Estimates for ideal, clean interfaces

Calculations on Ba$_{3}$Nb$_{2}$O$_{8}$(01$\bar{1}$2) with an AlInAs$_{2}$(100) [zincblende (110)] overlayer with estimated r2SCAN+rVV10 yield an ideal work of separation (W$_{sep}$) of 1.43 J m⁻².

With estimated r2SCAN+rVV10, we obtain for CoPt(101) with a LaRh$_{2}$(111) overlayer an ideal work of separation (W$_{sep}$) of 3.23 J m⁻².

With estimated r2SCAN+rVV10, we obtain for Fm-3m NbN(100) on P213 PtAl(100) an ideal work of separation (W$_{sep}$) of 1.82 J m⁻².

With estimated r2SCAN+rVV10, we obtain for Fm-3m La(110) on Fm-3m LaMg3(110) an ideal work of separation (W$_{sep}$) of 1.67 J m⁻².

Calculations on ZrGe$_{2}$(010) with a ZrTe(11$\bar{2}$0) overlayer with estimated r2SCAN+rVV10 yield an ideal work of separation (W$_{sep}$) of 2.31 J m⁻².

With estimated r2SCAN+rVV10, we obtain for Pd$_{3}$S(001) with a PdGe(011) overlayer an ideal work of separation (W$_{sep}$) of 2.7 J m⁻².

With estimated r2SCAN+rVV10, we obtain for CuAl$_{2}$(110) with an Y$_{2}$C(0001) overlayer an ideal work of separation (W$_{sep}$) of 2.51 J m⁻².

With estimated r2SCAN+rVV10, we obtain for AlAs(111)B with a Ta$_{4}$AlC$_{3}$(0001) overlayer (remark: this method failed a lab check: work of separation) an ideal work of separation (W$_{sep}$) of 3.34 J m⁻².

With estimated r2SCAN+rVV10, we obtain for TiSi$_{2}$(111) [Fddd] with a Cr$_{2}$AlC(0001) overlayer an ideal work of separation (W$_{sep}$) of 4.19 J m⁻².

Calculations on Pa-3 ZnSe2(100) on Fm-3m PbTe(100) with estimated r2SCAN+rVV10 yield an ideal work of separation (W$_{sep}$) of 0.6 J m⁻².

With estimated r2SCAN+rVV10, we obtain for Nb$_{3}$B$_{4}$(001) with a TaO$_{2}$(101) overlayer an ideal work of separation (W$_{sep}$) of 3.02 J m⁻².

With estimated r2SCAN+rVV10, we obtain for Ho(10$\bar{1}$0) with a LaGa$_{2}$(10$\bar{1}$1) overlayer an ideal work of separation (W$_{sep}$) of 2.24 J m⁻².

With estimated r2SCAN+rVV10, we obtain for LaCuOS(101) with a Ru(10$\bar{1}$1) overlayer (remark: this method failed a lab check: work of separation) an ideal work of separation (W$_{sep}$) of 2.09 J m⁻².

With estimated r2SCAN+rVV10, we obtain for F-43m TaRuSb(110) on C2/m Al2O3(100) an ideal work of separation (W$_{sep}$) of 0.62 J m⁻².

With estimated r2SCAN+rVV10, we obtain for Te$_{2}$O$_{5}$(001) with a CsBr(110) overlayer an ideal work of separation (W$_{sep}$) of 0.39 J m⁻².

With estimated r2SCAN+rVV10, we obtain for TmNiSb(110) with a PrCd(110) overlayer (remark: this method failed a lab check: work of separation) an ideal work of separation (W$_{sep}$) of 1.99 J m⁻².

Calculations on Fm-3m Yb(111) on Im-3m W(111) with estimated r2SCAN+rVV10 yield an ideal work of separation (W$_{sep}$) of 2.67 J m⁻².

With estimated r2SCAN+rVV10, we obtain for RbSmS$_{2}$(0001) with a PbTe(111) overlayer an ideal work of separation (W$_{sep}$) of 0.55 J m⁻².

With estimated r2SCAN+rVV10, we obtain for a Ta(110)/α-cristobalite-type SiO$_{2}$(001) stack (remark: this method failed a lab check: a work of adhesion's change between two substrates) a separation work of 2.98 J m⁻².

With estimated r2SCAN+rVV10, we obtain for R-3c Al6Ge5(10-11) on Pbcn MgNb2O6(100) an ideal work of separation (W$_{sep}$) of 1.5 J m⁻².

Calculations on SrIn$_{2}$P$_{2}$(0001) with a W$_{2}$B(101) overlayer with estimated r2SCAN+rVV10 (remark: this method failed a lab check: work of separation) yield an ideal work of separation (W$_{sep}$) of 2.53 J m⁻².

Calculations on BaMg$_{2}$P$_{2}$(0001) with a Ga(100) overlayer with estimated r2SCAN+rVV10 (remark: this method failed a lab check: work of separation) yield an ideal work of separation (W$_{sep}$) of 1.08 J m⁻².

Calculations on KErS$_{2}$(10$\bar{1}$4) with a Cu$_{2}$CdSiTe$_{4}$(110) overlayer with estimated r2SCAN+rVV10 yield an ideal work of separation (W$_{sep}$) of 0.5 J m⁻².

With estimated r2SCAN+rVV10, we obtain for I-4 Zr3Te(110) on Fm-3m ScAs(100) an ideal work of separation (W$_{sep}$) of 2.35 J m⁻².

Calculations on a Cd(0001)/Sr-terminated SrHfO$_{3}$(010) stack with estimated r2SCAN+rVV10 (remark: this method failed a lab check: a work of adhesion's change between two substrates) yield a separation work of 0.7 J m⁻².

With estimated r2SCAN+rVV10, we obtain for BiOI(001) with a SrO(100) overlayer an ideal work of separation (W$_{sep}$) of 0.32 J m⁻².

With estimated r2SCAN+rVV10, we obtain for Cr$_{3}$C(001) with a CoSn(20$\bar{2}$1) overlayer an ideal work of separation (W$_{sep}$) of 4.16 J m⁻².

Calculations on PrOCl(001) with a ZrB$_{2}$(0001) overlayer with estimated r2SCAN+rVV10 (remark: this method failed a lab check: work of separation) yield an ideal work of separation (W$_{sep}$) of 0.95 J m⁻².

With estimated r2SCAN+rVV10, we obtain for MgBr$_{2}$(0001) with a TaAs$_{2}$(10$\bar{1}$) overlayer (remark: this method failed a lab check: work of separation) an ideal work of separation (W$_{sep}$) of 0.21 J m⁻².

Calculations on P63/mmc ScTe(10-11) on F-43m BAs(110) with estimated r2SCAN+rVV10 (remark: this method failed a lab check: work of separation) yield an ideal work of separation (W$_{sep}$) of 1.51 J m⁻².

Calculations on Pb(111) on VB(111) (CrB structure) with estimated r2SCAN+rVV10 (remark: this method has passed no lab check, and failed one on pairs that react) yield a separation work of 1.72 J m⁻².

With estimated r2SCAN+rVV10, we obtain for Fm-3m Tl2PtCl6(100) on R-3m BaTiF6(01-12) an ideal work of separation (W$_{sep}$) of 0.17 J m⁻².